Estimates, from a fitted model

ML-estimated atomic volume [Å³]
K3Ho2I9: 42.5
Sr1.36Y0.32F1.64: 22.5
SrLaAgSe3: 26.8
Mn0.9Sr0.1O: 11.77
CrP2O6: 12.31
CeAl3Ni2: 16.54
PrH5AsCO7: 10.96
Hf0.994Ti0.006GeO4: 10.32
TmFeGe (Pnma): 17.66
SrVCuHO5: 11.87
Ho2ZnRe2Te4O19: 14.13
BrH4I6NNiO2: 24.8
Tb6Sm3Pd2Se12Br7: 26.6
Zr2Ir0.8Pd0.2: 20.0
BRh9Cl6O2: 16.38
SrZrTiCuO6: 11.70